Rough figures, taken from calculations and perturbed at random

| Formula | Space group | System | Theory | 0/-1 level below the conduction band minimum [eV] |
|---|---|---|---|---|
| monoclinic HfO2 | P21/c | Y on the Hf site beside an Y_Hf substitution | approximate HSE06 | 4.46 |